Predictions of a model fitted to DFT for real and hypothetical materials:

With ML-r2SCAN+rVV10, we obtain for the (01-11) surface plane of Sc2S3 (scandium(III) sulfide) [P-3m1] (from the bulk band edges) a VBM depth below vacuum of 6.10 eV.